A fitted model's guesses for materials that may not exist (not calculations)

Calculations on Cr6Ni2AgAs6S12 (Cmcm) with ML-DFT (r2SCAN) yield a spin polarisation of the current of 10 %.

With ML-DFT (r2SCAN), we obtain for amorphous Co71Fe15Sc8Cu6 (remark: a learned potential made the glass) an average bond distance of 2.58 angstrom.

Calculations on La2Al3Ga5 (Ibam) with ML-DFT (r2SCAN) yield a total density of states (TDOS) at EF of 0.35 per eV per atom.

With ML-hybrid DFT (HSE06), we obtain for Ta2In2WO11 (F222) a birefringence magnitude of 0.09.

With ML-r2SCAN+U+rVV10, we obtain for KMnYCl6 (P312) an energy difference from the first conduction band to the next with the same spin of 0.0 eV.

Calculations on Ca3TiO5 (P1) with ML-r2SCAN shifted to the HSE06 gap yield a birefringence Δn at long wavelengths of 0.03.

With ML-DFT (r2SCAN), we obtain for Ba2Sr6YSn6Pd3 (Amm2) a reflectance at a wavelength of 633 nm of 46 %.

With ML-r2SCAN+U+rVV10, we obtain for CrCu(SO4)(OH) (P2_1/m) a magnetization of 0.00 T.